Ca4Ti3O10 (space group I4/mmm) | ML-r2SCAN shifted to the HSE06 gap | index of refraction for c-polarized light (589 nm) 2.23
BaCaSiO4 (space group P6_3) | ML-r2SCAN shifted to the HSE06 gap | index of refraction for c-polarized light (589 nm) 1.73
BaLaAuSeS2 (space group Cmcm) | ML-r2SCAN+rVV10 shifted to the HSE06 gap | index of refraction for c-polarized light (589 nm) 2.77
BiCdB3O7 (space group Aem2) | ML-r2SCAN+U shifted to the HSE06 gap | index of refraction for c-polarized light (589 nm) 1.99
CuRhSbSe3 (space group P2_12_12_1) | ML-r2SCAN shifted to the HSE06 gap | index of refraction for c-polarized light (589 nm) 4.50
KLiTe (space group P4/nmm) | ML-r2SCAN+rVV10 shifted to the HSE06 gap | index of refraction for c-polarized light (589 nm) 2.21
KNpVO6 (space group C2) | ML-r2SCAN shifted to the HSE06 gap | index of refraction for c-polarized light (589 nm) 1.86
AgBi3O4I2 (space group Amm2) | ML-r2SCAN shifted to the HSE06 gap with spin–orbit coupling | index of refraction for c-polarized light (589 nm) 2.76
vanadium tetrafluoride (space group I4/mmm) | ML-r2SCAN+rVV10 shifted to the HSE06 gap | index of refraction for c-polarized light (589 nm) 1.70
Mg2In3VSe8 (space group R-3m) | ML-r2SCAN shifted to the HSE06 gap | index of refraction for c-polarized light (589 nm) 2.81
Rb3BiV2O8 (space group P-3m1) | ML-r2SCAN shifted to the HSE06 gap | index of refraction for c-polarized light (589 nm) 2.02
AsP3H12 (space group P31m) | ML-r2SCAN+rVV10 shifted to the HSE06 gap | index of refraction for c-polarized light (589 nm) 1.82
TiAl2V2CrGa4O16 (space group C2/m) | ML-r2SCAN+U shifted to the HSE06 gap | index of refraction for c-polarized light (589 nm) 2.05
Tl3O2(OH)S (space group Pmc2_1) | ML-r2SCAN+rVV10 shifted to the HSE06 gap | index of refraction for c-polarized light (589 nm) 2.61
TlIrBrO6 (space group P312) | ML-r2SCAN shifted to the HSE06 gap | index of refraction for c-polarized light (589 nm) 2.19
Rb2PuGe3O9 (space group P63/m) | ML-r2SCAN shifted to the HSE06 gap | index of refraction for c-polarized light (589 nm) 1.71